Estimates for ideal, clean interfaces

compound & method & W$_{sep}$ [J m-2] \\
\hline
P213 ZrOS(110) on Fm-3m KBr(110) & surrogate r2SCAN+rVV10 & 0.47 \\